compound & theory & minimum distance across the interface d_min [Å] \\
\hline
GaSe (0001) [P6_3/mmc] grown on cubic CsHgF3 (100) & ML-r²SCAN+rVV10 & 2.8 \\
rhombohedral Sb (0001) grown on bcc Nb (100), fit 4 & ML-r²SCAN+rVV10 & 2.8 \\
hcp Os (0001) grown on monoclinic Cu2SiSe3 (010) & ML-r²SCAN+rVV10 & 2.4 \\
cubic AlAs (110) grown on tetragonal HfO2 (101) & ML-r²SCAN+rVV10 & 1.8 \\